Surrogate-model predictions

| Compound | Functional | Interfacial work of separation [J m-2] |
|---|---|---|
| film of P6₃/mmc ZrNi₃(0001) on P6/mmm ScB₂(0001) | ML-estimated r2SCAN+rVV10 | 5.7 |